Values estimated by a neural network for real and hypothetical materials (not calculations)

When RuAl (110) on top of Ti-terminated 312 MAX-structured Ti3SiC2 (0001) is calculated with ML-r2SCAN+rVV10 (remark: this method failed a lab check), the W_sep is 4.98 J/m^2.